These calculated values have been blurred a little, so none is exact

Within approximate HSE06, the nearest-neighbour configuration of one W atom in place of a host Hf atom and an extra O atom between lattice sites in monoclinic HfO2 (P21/c) is found to have a binding energy for all-neutral constituents of 1.63 eV.

Within approximate HSE06, Y on Zr's site in Hf0.5Zr0.5O2 in hafnia's polar orthorhombic form, with Hf and Zr in alternate (001) planes (remark: the host may rearrange around Y_Zr(+1)) is found to have a +1/0 level, VBM-referenced of -0.23 eV.